# Predictions of a model fitted to DFT for real and hypothetical materials (not first-principles results)

Task: estimate the ML-r2SCAN with HSE06's shift result for melt-quenched amorphous germanium-antimony-selenium (41 at.% Ge, 26 at.% Sb and 33 at.% Se) (remark: a learned potential made the glass; this method failed a lab check).
Answer: predicted E_Tauc 0.4 eV